Estimated by a model fitted to DFT

fluorite-type CoSi2, Au–vacancy pair moving on the Si sublattice / estimated r2SCAN meta-GGA / migration barrier: 1.94 eV